Surrogate-model predictions for possibly hypothetical materials (not first-principles results):

We ran ML-r²SCAN on Na2Mo2O7 in Cmce and found that its static dielectric constant is 7.7. We ran ML-r²SCAN on MgScAlSe4 in P4122 and found that its static dielectric constant is 12.7. We ran ML-r2SCANh on Ce<sub>5</sub>NaS<sub>8</sub> in I-4 and found that its static dielectric constant is 24.2. When Li4UNbRu2O12 in C2/c is calculated with ML-r²SCAN, the static dielectric constant is 43.0. We ran ML-r2SCAN and r2SCAN+rVV10 on Be2ZnHgTe4 in Cmc21 and found that its static dielectric constant is 11.2. When RbLi2Ac6PO12 in P-1 is calculated with ML-r²SCAN, the static dielectric constant is 21.6. When Ti<sub>2</sub>LaRbO<sub>6</sub> in Pm-3m is calculated with ML-r2SCAN and r2SCAN+rVV10, the static dielectric constant is 166. When Cs<sub>2</sub>Te<sub>2</sub> in Pbam is calculated with ML-r2SCAN and r2SCAN+rVV10, the static dielectric constant is 8.4. When lithium disulfide in P6<sub>3</sub>/mmc is calculated with ML-r²SCAN, the static dielectric constant is 11.3. We ran ML-r2SCAN, with HSE06's ε∞ on UO<sub>2</sub>I in P4<sub>2</sub>/mnm and found that its static dielectric constant is 17.1. When SrFe<sub>3</sub>O<sub>13</sub>P<sub>3</sub> in P2<sub>1</sub>/m is calculated with ML-r2SCAN+U and HSE06, the static dielectric constant is 10.4. When BaSrP2O7 in P-1 is calculated with ML-r2SCAN and HSE06, the static dielectric constant is 9.1. We ran ML-r2SCAN and r2SCAN+rVV10 on BiAuSrBa in C2/c and found that its static dielectric constant is 26.9. When CdMnSe2 in P3m1 is calculated with ML-r2SCAN and PBEsol+U, the static dielectric constant is 9.7. When In<sub>5</sub>NaSe<sub>4</sub>S<sub>4</sub> in C2/m is calculated with ML-r2SCAN and r2SCAN+rVV10, the static dielectric constant is 19.2. When V<sub>2</sub>P<sub>4</sub>O<sub>15</sub> in Immm is calculated with ML-r²SCAN, the static dielectric constant is 12.1. When InScO<sub>3</sub> in R-3 is calculated with ML-r²SCAN, the static dielectric constant is 15.0. When Cu2CoTeO6 in Ibca is calculated with ML-r2SCAN+U and HSE06, the static dielectric constant is 11.3. We ran ML-r2SCAN+U and HSE06 on Mo<sub>2</sub>Cs<sub>3</sub>O<sub>8</sub> in C2/c and found that its static dielectric constant is 6.9. When Ca<sub>9</sub>Y<sub>6</sub>AsAu<sub>3</sub>S<sub>21</sub> in P-4 is calculated with ML-r²SCAN, the static dielectric constant is 20.6. We ran ML-r2SCAN+U and HSE06 on CrAlNiGeO<sub>6</sub> in R3 and found that its static dielectric constant is 10.4. We ran ML-r2SCAN+U and HSE06 on CoZn<sub>2</sub>F<sub>6</sub> in R3 and found that its static dielectric constant is 6.6. We ran ML-r²SCAN on CuSiAsS in R3m and found that its static dielectric constant is 11.7. We ran ML-r2SCAN and PBEsol on actinium sulfide in Pnma and found that its static dielectric constant is 18.4. We ran ML-r2SCAN and r2SCAN+rVV10 on NaMnSb in P-1 and found that its static dielectric constant is 13.3. When Pb2MgWO6 in P63/mmc is calculated with ML-HSE, the static dielectric constant is 74. We ran ML-r2SCAN and r2SCAN+rVV10 on ordered Ba<sub>0.25</sub>Sr<sub>0.75</sub>Po in Pm-3m and found that its static dielectric constant is 12.0. When ZnH<sub>4</sub>P<sub>2</sub>S<sub>4</sub> in C2/c is calculated with ML-r2SCAN+D4, the static dielectric constant is 5.31. When PdSrRb<sub>2</sub>SI<sub>6</sub>O<sub>22</sub> in P2/c is calculated with ML-r²SCAN, the static dielectric constant is 9.7. When InYBa<sub>2</sub>S<sub>5</sub> in Cmc2<sub>1</sub> is calculated with ML-r2SCAN and r2SCAN+rVV10, the static dielectric constant is 12.9. We ran ML-r2SCAN and r2SCAN+rVV10 on KAc2TaO6 in C2/m and found that its static dielectric constant is 15.5. We ran ML-r2SCAN and HSE06 on Zr<sub>3</sub>La<sub>4</sub>O<sub>12</sub> in P1 and found that its static dielectric constant is 27.3.